Approximate values: calculated results with some random noise added.

The short answer is that the approximate HSE binding energy (positive if they attract) (Si_As(-1) + Zn_Ga(-1) → Si_As–Zn_Ga(-2)) for the Zn-Si pair (Zn_{Ga}–Si_{As}) in gallium arsenide (GaAs) is -0.59 eV.
With approximate HSE, the transition level below conduction band (+7/+5) for the Si-N pair (Si_{Hf}–N_{O}) in ordered Hf0.5Zr0.5O2 (Pc, No. 7, ordered alloy phase) (remark: N_O–Si_Hf(+7) may not be converged; N_O–Si_Hf(+5) has rearranged away from the named sites; N_O–Si_Hf(+5) may not be converged) is about 4.83 eV.
Next is calcium in ruthenium at 600 K, where approximate r²SCAN puts the free energy of segregation to grain boundaries at -0.9 eV.
Evaluating the segregation energy per defect for Mo Σ5(210) GB + 2V_Mo (loose and tight sites) with approximate r2SCAN (Ansatz, on a learned potential's structure, mesh ang: 32) gives about -2.3 eV.
For the Y-In pair (Y_{Hf}–In_{Hf}) in monoclinic hafnium oxide (P21/c, No. 14) (remark: the host may rearrange around In_Hf–Y_Hf(0)), the transition level above valence band (0/-2) at the approximate PBE0 level of theory is about 1.8 eV.
The table lists the approximate r²SCAN binding energy (positive if they attract) (Hf_Y(+1) + H_i(+1) → Hf_Y–H_i(+2)) for Hf on Y's site next to interstitial H in cubic Y2O3 (Ia-3) as about -0.01 eV.
With exchange and correlation described by approximate HSE, the binding energy (positive if they attract) (Sc_Hf(-1) + W_Hf(+2) → Sc_Hf–W_Hf(+1)) for the W-Sc pair (W_{Hf}–Sc_{Hf}) in m-hafnium oxide is 0.2 eV.
Approximate HSE puts the metastable transition level below conduction band (-1/-2) for Al on Ti's site next to N on O's site in anatase TiO2 (I41/amd) at 2.25 eV.
Our approximate r²SCAN estimate of the segregation energy at the deepest site for oxygen in iridium at 800 K is -1.68 eV.
Turning to the Cu Σ3(112) GB with S (site 1) and O (site 2) interstitials plus substitutional O (small-volume site), the approximate LDA (VASP, on a learned potential's structure) segregation energy per defect amounts to about -0.57 eV.
Estimated metastable transition level above valence band (+1/0) for the vacancy-P pair (V_{Zr}–P_{Si}) in zirconium silicate (ZrSiO4) (I41/amd, No. 141) (remark: the host may rearrange around P_Si–v_Zr(+1); P_Si–v_Zr can rearrange into a lower defect) (approximate r²SCAN): 0.31 eV.
Question: For crystalline Zr3TiC4 on an a-Al2O3 substrate, with 7 O/nm² at the interface (remark: a learned potential made the glass), what is the unrelaxed work of separation in approximate r²SCAN? Answer: about 1.8 J/m².
The approximate HSE number for the binding energy (positive if they attract) (C_O(-2) + H_i(-1) → C_O–H_i(-3)) of the H-C pair (H_{i}–C_{O}) in alpha-alumina (remark: the host may rearrange around C_O–H_i(-3)) is about -0.2 eV.
